Learned estimates of DFT results for real and hypothetical materials

ML-hybrid DFT (HSE06) gives strontium calcium scandium oxide (SrCaSc2O5) (Pnma) an ion-clamped dielectric constant of 3.83.

ML-r2SCAN on a learned potential's paths gives Mn vacancy diffusion in Mn-Co compound Mn3Co (Pm-3m) (path: the easiest) a migration energy barrier of 0.83 eV.

ML-r2SCAN+rVV10 with HSE06 band edges gives 1L antimony telluride on a titanium nitride (110) electrode (remark: this method failed a lab check) an electron Schottky barrier of -0.36 eV.

ML-r2SCAN+rVV10 gives Li3As11 (Cm) (temperature: 300) an isotopically pure average lattice thermal conductivity at 300 K (r2SCAN, BTE) of 1.47 W/mK.

ML-r2SCAN+rVV10 predicts that amorphous Y56Si25B19 oxynitride with 30% N (remark: a learned potential made the glass) has a density (d) of 4.24 g/cc.

ML-DFT (r2SCAN) gives Mg6Zr4Si4NiAu6 (P4/nmm) an incompressibility of 109 GPa.

ML-r2SCAN+rVV10 with HSE06 band edges predicts that monolayer GaSe on NbSe2 (remark: this method failed a lab check) has an electron Schottky barrier of 2.16 eV.

ML-DFT (r2SCAN) predicts that the Sr-V-Ga compound SrVGa2 (P4/mmm) has a Drude plasma energy ħΩ_p of 3.27 eV.

ML-DFT (r2SCAN) gives IrAsO4 (I41md) a shear modulus G of 100 GPa.

ML-r2SCAN with HSE06 band edges gives antisite O on the F sublattice in Al2SiO4F2 (Pnma) (remark: further charges may be stable) an acceptor level (-/0) above Ev of 3.01 eV.

ML-r2SCAN+D4 predicts that a (21-1) slab of Sc6In4Se8S7 (C2) has an E_vac − E_VBM of 6.11 eV.

ML-r2SCAN+rVV10 with HSE06 band edges predicts that chromium (110) on a Sn-terminated calcium stannate (010) (orthorhombic perovskite structure) substrate has an electron Schottky barrier of 0.63 eV.